{"compound": "amorphous Ge24Sb21Te55", "method": "ML-r2SCAN meta-GGA", "remark": "a learned potential made the glass", "dielectric constant κ (static)": 41}
{"compound": "trigonal InGa3S4", "space_group": "P3m1, trigonal", "system": "neutral vacant In site, In-rich limit", "method": "ML-r²SCAN+rVV10", "formation enthalpy [eV]": 2.6}
{"compound": "rhombohedral Mn2ZrSnO6", "space_group": "R3, rhombohedral", "method": "ML-r²SCAN+U", "estimated band gap [eV]": 2.7}
{"compound": "cubic H20C17INO5", "space_group": "Pa-3, cubic", "method": "ML-HSE06 hybrid DFT", "estimated band gap [eV]": 4.6}
{"compound": "Sr7GaFe6Te2O24", "space_group": "P1", "method": "ML-r2SCAN meta-GGA", "K0 [GPa]": 154}
{"compound": "trigonal FeRh3Ga2", "space_group": "P-3m1, trigonal", "system": "(10-10) facet", "method": "ML-RPBE", "RPBE adsorption energy of H [eV]": -0.4}
{"compound": "triclinic Bi12Ta3MoO28", "space_group": "P1, triclinic", "method": "ML-r2SCAN meta-GGA", "average electron effective mass [m₀]": 3}
{"compound": "Al32.9Y13.4O22N31.7 glass", "method": "ML-r²SCAN+rVV10", "remark": "a learned potential made the glass", "elastic modulus (E) [GPa]": 159}
{"compound": "orthorhombic Pr2ZnO4", "space_group": "Cmce, orthorhombic", "system": "(100) facet", "method": "ML-r²SCAN+rVV10", "remark": "4f levels left out", "VBM depth below vacuum [eV]": 5.4}
{"compound": "Ga0.4375In0.5625As–Al0.75Ga0.25As0.375Sb0.625 heterointerface grown on In0.625Al0.375As(001)", "method": "ML-HSE06 with spin–orbit coupling", "remark": "this method failed a lab check", "valence band step from the second layer to the first layer [eV]": -0.1}
{"compound": "orthorhombic Sc5NiAl4", "space_group": "Pbcm, orthorhombic", "system": "(102) facet", "method": "ML-r2SCAN meta-GGA", "E_vac − EF [eV]": 3.6}
{"compound": "gallium-germanium-antimony-selenium glass (8 at.% Ga, 18 at.% Ge, 34 at.% Sb and 40 at.% Se)", "method": "ML-HSE06 hybrid DFT", "remark": "a learned potential made the glass", "estimated bandgap without tail states [eV]": 1.5}